Estimated by a model fitted to DFT

estimated r²SCAN+rVV10 predicts that a ZnTe(110)/ThSe2(100) stack has a W_sep of 0.21 J m⁻².

estimated r²SCAN+rVV10 gives an Au(100)/RbNdSe2(10-14) stack (remark: this method failed a lab check: work of separation) a W_sep of 0.87 J m⁻².

estimated r²SCAN+rVV10 predicts that a RuB2(110)/Mo3Si(110) stack has a W_sep of 4.85 J m⁻².

estimated r²SCAN+rVV10 predicts that a CaTi2O4(001)/In(101) stack has a W_sep of 1.27 J m⁻².

estimated r²SCAN+rVV10 predicts that a Co2Al9(001)/Ba2PdF6(100) stack (remark: this method failed a lab check: work of separation) has a W_sep of 1.44 J m⁻².

estimated r²SCAN+rVV10 predicts that an In(101)/Ru(10-11) stack has a W_sep of 3.24 J m⁻².

estimated r²SCAN+rVV10 gives a BaSe3(100)/TbVO4(100) stack a W_sep of 0.45 J m⁻².

estimated r²SCAN+rVV10 gives a Zr5Si3(10-10)/PdTe(10-10) stack a W_sep of 2.69 J m⁻².

estimated r²SCAN+rVV10 gives a PrOBr(001)/GaP(110) stack a W_sep of 0.2 J m⁻².

estimated r²SCAN+rVV10 gives a MgPd(110)/TiSe(10-10) stack a W_sep of 1.25 J m⁻².

estimated r²SCAN+rVV10 gives P6/mmm MgB2(10-10) on Fm-3m Rb2PtCl6(111) (remark: this method failed a lab check: work of separation) a W_sep of 1.28 J m⁻².

estimated r²SCAN+rVV10 gives a Sb2Te(0001)/Ni3Se2(01-12) stack a W_sep of 0.33 J m⁻².

estimated r²SCAN+rVV10 gives a CdTe(111)A/Bi2Te3(0001) stack a W_sep of 0.34 J m⁻².

estimated r²SCAN+rVV10 predicts that a LaTaO4(100)/ZrSe3(001) stack has a W_sep of 0.52 J m⁻².

estimated r²SCAN+rVV10 gives a Ga(001)/Gd2BiO2(103) stack a W_sep of 1.07 J m⁻².

estimated r²SCAN+rVV10 gives a LuMg(100)/Y2C(10-14) stack a W_sep of 2.43 J m⁻².

estimated r²SCAN+rVV10 gives a Na(110)/LuMg(110) stack a W_sep of 0.95 J m⁻².

estimated r²SCAN+rVV10 gives Fm-3m TbAs(100) on Fm-3m NdSb(100) a W_sep of 1.04 J m⁻².

estimated r²SCAN+rVV10 predicts that a Fe(110)/TlBiTe2(0001) stack (remark: this method failed a lab check: work of separation) has a W_sep of 0.68 J m⁻².

estimated r²SCAN+rVV10 predicts that Pm-3m TbHg(110) on Fm-3m Au(111) has a W_sep of 2.67 J m⁻².

estimated r²SCAN+rVV10 gives Pm-3m LuMg(100) on Pnma Cr3C(010) a W_sep of 3.84 J m⁻².

estimated r²SCAN+rVV10 gives a V3B2(110)/Cs2P3(100) stack (remark: this method failed a lab check: work of separation) a W_sep of 2.16 J m⁻².

estimated r²SCAN+rVV10 predicts that a Bi2TeO5(100)/LiBr(100) stack has a W_sep of 0.47 J m⁻².

estimated r²SCAN+rVV10 predicts that Au(111) on SnO(001) (litharge structure) (remark: this method failed a lab check: a work of adhesion's change between two substrates) has a W_sep of 1.07 J m⁻².

estimated r²SCAN+rVV10 gives P213 RhSi(111) on Pm-3m ThRh3(111) a W_sep of 3.99 J m⁻².

estimated r²SCAN+rVV10 gives a NbIr3(100)/MgIn2S4(100) stack (remark: this method failed a lab check: work of separation) a W_sep of 2.52 J m⁻².

estimated r²SCAN+rVV10 gives a NbSi2(0001)/CaS(100) stack (remark: this method failed a lab check: work of separation) a W_sep of 1.18 J m⁻².

estimated r²SCAN+rVV10 predicts that a Si(100)/ScAlN2(010) [wurtzite (10-10)] stack has a W_sep of 2.23 J m⁻².

estimated r²SCAN+rVV10 gives Fm-3m Cu(111) on Cmcm SrSn(001) a W_sep of 1.71 J m⁻².

estimated r²SCAN+rVV10 predicts that a BaPd(010)/YRh2(111) stack has a W_sep of 1.84 J m⁻².

estimated r²SCAN+rVV10 gives a Ti(10-10)/YSe(100) stack a W_sep of 2.08 J m⁻².

estimated r²SCAN+rVV10 gives Fm-3m Au(100) on I4/mcm Ni2B(101) a W_sep of 2.97 J m⁻².